compound & theory & remark & result \\
\hline
film of AlPO$_4$(0001) on Bi$_2$Te$_2$Se(0001) & ML-r²SCAN+rVV10 & this method failed a lab check & W$_{sep}$ 0.4 J m-2 \\
crystalline W$_3$Mg/SiO$_2$ & ML-DFT-r2SCAN & a learned potential made the glass; this method failed a lab check & effective gate work function φ$_m$,eff 4.0 eV \\